Properties predicted by machine learning (not first-principles results):

ML-HSE06 hybrid DFT predicts that In4Te3Se (space group Pmn2_1) has an estimated bandgap energy of 0.68 eV.
ML-r2SCAN with HSE06 band edges predicts that Ga on Ba's site in Ba2In2O5 (space group Ima2) (in the growth that favours it most) (remark: further charges may be stable) has a midgap formation energy of 1.23 eV.
ML-r2SCAN+rVV10 gives Si0.42Nb0.41Ge0.17O2.205 glass (remark: a learned potential made the glass) a per-atom formation energy of -2.69 eV/atom.
ML-r2SCAN meta-GGA gives Si0.54Sr0.4Ca0.06O1.54 glass (remark: a learned potential made the glass) an εs of 8.6.
ML-r2SCAN+rVV10 with HSE06 band edges predicts that the Sc2O2S(0001)/Ba3As2O8(0001) interface has a valence band step from Ba3As2O8 to Sc2O2S of 1.57 eV.
ML-r2SCAN meta-GGA predicts that one magnesium and one lanthanum atom with their lattice sites swapped in La3Mg4Ge2Ir2 (space group P4/mmm) (charge: 0) has a ΔE for site exchange of a nearby atom pair of 1.28 eV.
ML-r2SCAN+rVV10 with HSE06 band edges gives tin at the indium position in InAgGeTe4 (space group I-4) (remark: further charges may be stable) a (0/−1) CTL above the VBM of 0.95 eV.
ML-r2SCAN meta-GGA gives one iron and one germanium atom with their lattice sites swapped in Fe3Mo2Ge (space group R-3m) (charge: 0) a ΔE for site exchange of a nearby atom pair of 0.65 eV.
ML-DFT (PBEsol) predicts that NiCo2La2P4 (space group P-1) has a K0 of 124 GPa.
ML-r2SCAN meta-GGA gives Ca in dilute solid solution in body-centered cubic Nb a heat of solution ΔH_sol from the pure element of 2.32 eV.
ML-r2SCAN meta-GGA predicts that Ta6Mn7Nb2Fe2W8 (space group P4/mmm) has a formation energy of -0.02 eV/atom.
ML-r2SCAN+rVV10 predicts that ML ZrSe3 supported on Zn(10-10) has an energy per unit area to separate the interface into unrelaxed slabs of 0.66 J/m2.